ML-r²SCANh predicts that CdZn2O3 (space group Imm2) (remark: without LO-TO splitting) has an ω_max(Γ) of 525 cm^-1.
ML-r²SCAN+rVV10 with HSE06 band edges gives a Be_Mo center in MoTe₂ (space group #160) (remark: further charges may be stable) a (+/0) charge transition level above the VBM of 0.17 eV.
ML-r²SCAN+rVV10 with HSE06 band edges gives the Cu(100)/InSe(0001) (P6₃/mmc) interface (remark: this method failed a lab check) an n-type barrier height of -0.12 eV.
an ML model of a dielectric-dependent hybrid+SOC predicts that the junction between K₀.₅Ag₀.₅NbO₃ and AgNbO₃ on SrTiO₃(001) (remark: this method failed a lab check) has a CBO (AgNbO₃ relative to K₀.₅Ag₀.₅NbO₃) of -0.04 eV.
ML-r²SCAN+U and PBEsol+U predicts that Sr₂Nd₂GaCoO₈ (space group #100) has an electronic contribution to the dielectric constant of 5.61.
ML-r²SCAN+rVV10 gives the Pd(001)/Ta₂C(01−11) (anti-CdI2 type) interface (remark: this method failed a lab check) a work of interfacial separation per unit area of 4.57 J/m^2.
ML-r²SCAN+rVV10 gives Nb₃Si(100) grown on tetragonal GeO₂(100) (remark: this method failed a lab check) an interface separation energy of 3.24 J/m^2.
an ML model of a dielectric-dependent hybrid+SOC predicts that Sr0.5Pb0.5HfO3/CaHfO3 on LaInO3(001) (remark: this method failed a lab check) has a CBO (CaHfO₃ relative to Sr₀.₅Pb₀.₅HfO₃) of 1.13 eV.